## AlIn4Ni4Au7 (space group P-1)
ML-r²SCAN results
elastic shear modulus: 30 GPa